Output of a DFT surrogate for real and hypothetical materials (not calculations)

At the ML-DFT (r2SCAN) level, InNi8 (I4/mmm) shows a daylight through a 10 nm film of 23.7 %.
According to ML-DFT (r2SCAN), MgYPtIn (P4mm) has a daylight through a 10 nm film of 28.4 %.
At the ML-DFT (r2SCAN) level, Ni3MnZr2 (P63/mmc) shows a daylight through a 10 nm film of 17.1 %.
According to ML-DFT (r2SCAN), Mn11AcGe (R-3) has a daylight through a 10 nm film of 26.7 %.
According to ML-DFT (r2SCAN), InVSb2 (I4/mmm) has a daylight through a 10 nm film of 13.8 %.
At the ML-DFT (r2SCAN) level, BaZrAu4Zn2 (I4mm) shows a daylight through a 10 nm film of 27.8 %.
According to ML-DFT (r2SCAN), Zn4Cu4Nb (I4/mmm) has a daylight through a 10 nm film of 18.7 %.
At the ML-DFT (r2SCAN) level, Al4WYGe2 (R-3m) shows a daylight through a 10 nm film of 22.8 %.
At the ML-DFT (r2SCAN) level, ZrNi2GaW4 (I4/mmm) shows a daylight through a 10 nm film of 16.9 %.
According to ML-DFT (r2SCAN), Zr8Ti3Cd21Au4 (Pm-3m) has a daylight through a 10 nm film of 26.7 %.
According to ML-DFT (r2SCAN), Sc3PtRh (P21/m) has a daylight through a 10 nm film of 32.5 %.
At the ML-DFT (r2SCAN) level, GaTi4Hf (Pmma) shows a daylight through a 10 nm film of 20.1 %.
According to ML-DFT (r2SCAN), NiIr2Zn4 (R-3m) has a daylight through a 10 nm film of 24.4 %.
According to ML-DFT (r2SCAN), LaSr2Zn (Fm-3m) has a daylight through a 10 nm film of 37.4 %.
At the ML-DFT (r2SCAN) level, Y9Sc4Al9Co3Rh4 (P1) shows a daylight through a 10 nm film of 24.5 %.
At the ML-DFT (r2SCAN) level, Ba5Nb12In6Ge2Mo10 (Amm2) shows a daylight through a 10 nm film of 20.2 %.
At the ML-DFT (r2SCAN) level, Re2Ge (P-62m) shows a daylight through a 10 nm film of 16.3 %.
According to ML-DFT (r2SCAN), Y2ZrTi2Ga4Co14 (Pmmn) has a daylight through a 10 nm film of 19.7 %.
According to ML-DFT (r2SCAN), RuCoTiGe (F-43m) has a daylight through a 10 nm film of 20.2 %.
According to ML-DFT (r2SCAN), Cu12Al3Ta3Y3La4 (I4/mmm) has a daylight through a 10 nm film of 28.0 %.
According to ML-DFT (r2SCAN), Ag8Pd4Ba (I4/mmm) has a daylight through a 10 nm film of 37.3 %.
According to ML-DFT (r2SCAN), Zn3AuAg (Cmcm) has a daylight through a 10 nm film of 21.2 %.
At the ML-DFT (r2SCAN) level, Mn11RhY (C2/m) shows a daylight through a 10 nm film of 23.2 %.
At the ML-r2SCAN+rVV10 level, MnBa6C2 (C2/m) shows a daylight through a 10 nm film of 51.3 %.